Estimates from a network trained on simulations for known or invented materials (not simulated directly):

formula; space group; method; lowest plasmon energy ħω_pl [eV]
lanthanum yttrium telluride (La4YTe3); No. 166; ML-r2SCAN+rVV10; 12.0
Ta2Pd4FeAl3 intermetallic; No. 84; ML-r²SCAN; 17.4
CeAg4Al8; I4/mmm; ML-r²SCAN; 13.7
Al3Cr4W2N3; Pmn21; ML-r²SCAN; 19.4
Co4Au2P7; C2/m; ML-r²SCAN; 21.0
calcium tantalum oxide (Ca4Ta3O10); No. 139; ML-r²SCAN; 2.2
TiDy5Mn6 intermetallic; No. 87; ML-r²SCAN; 13.5
Ni4RuZn5 intermetallic; No. 166; ML-r²SCAN; 14.3
Ca2Au4InAs3; P-4m2; ML-r²SCAN; 12.4
LaMg4Ir2; P42/mnm; ML-r²SCAN; 11.1
Ga7SiNi8Bi16; No. 2; ML-r²SCAN; 14.9
Mn2Pd2Ga intermetallic; No. 166; ML-r²SCAN; 13.1
Mg4Zr3Ga4Fe3 intermetallic; No. 6; ML-r²SCAN; 15.2
Sc5Ti5In2Sn3Ge5; No. 146; ML-r²SCAN; 15.6
Ba5InCu3P4Ir8; No. 25; ML-r²SCAN; 12.7
chromium oxide (Cr4O); No. 47; ML-r²SCAN; 11.7